At the ML-r2SCAN level, a neutral vacancy on the palladium sublattice in Pt$_{2}$Pd$_{5}$Mo [No. 55] (Pd-rich regime) shows a defect formation enthalpy ΔH$_{f}$ of 1.24 eV.